Machine-learning estimates, not calculations

ML-r2SCAN+rVV10 gives P-3m1 ZrTe2(0001) on P63mc CdS(10-10) (remark: this method failed a lab check: work of separation) a work per unit area to separate the interface into two free surfaces of 0.3 J m⁻².

ML-r2SCAN+rVV10 predicts that La(0001) [P63/mmc] covered by Zr5Si3(0001) [P63/mcm] has a work per unit area to separate the interface into two free surfaces of 2.5 J m⁻².

ML-r2SCAN+rVV10 gives I4/mcm Zr2Ni(211) on P-6m2 TaN(10-10) a work per unit area to separate the interface into two free surfaces of 3.8 J m⁻².

ML-r2SCAN+rVV10 predicts that Cu(111) on MnP-type PdSi(111) (remark: this method has passed no lab check, and failed one on pairs that react) has a reversible work per unit area to separate the interface into two free surfaces of 2.7 J m⁻².

ML-r2SCAN+rVV10 gives Cu3TaSe4(110) [P-43m] covered by TaN(11-20) [P-6m2] (remark: this method failed a lab check: work of separation) a work per unit area to separate the interface into two free surfaces of 1.6 J m⁻².

ML-r2SCAN+rVV10 gives Tl(0001) on zircon-type ZrSiO4(100) (remark: this method failed a lab check: a work of adhesion's change between two substrates) a reversible work per unit area to separate the interface into two free surfaces of 0.5 J m⁻².

ML-r2SCAN+rVV10 predicts that CuZn(110) on TaN-ended Ta2N(11−21) (ε-Fe2N structure) (remark: this method has passed no lab check, and failed one on pairs that react) has a reversible work per unit area to separate the interface into two free surfaces of 3.1 J m⁻².

ML-r2SCAN+rVV10 gives CaF2(111) [Fm-3m] covered by K2SnCl6(111) [Fm-3m] a work per unit area to separate the interface into two free surfaces of 0.3 J m⁻².

ML-r2SCAN+rVV10 predicts that Co(0001) on monoclinic tungsten trioxide-type WO3(010) (remark: this method failed a lab check: a work of adhesion's change between two substrates) has a reversible work per unit area to separate the interface into two free surfaces of 1 J m⁻².

ML-r2SCAN+rVV10 predicts that FeAs2(010) [Pnnm] covered by RbBr(110) [Fm-3m] has a work per unit area to separate the interface into two free surfaces of 0.2 J m⁻².

ML-r2SCAN+rVV10 gives Pnma PdGe(101) on P42/mnm RuO2(110) a work per unit area to separate the interface into two free surfaces of 2 J m⁻².

ML-r2SCAN+rVV10 gives MgAu(111) [Pm-3m] covered by Cu(100) [Fm-3m] a work per unit area to separate the interface into two free surfaces of 2.5 J m⁻².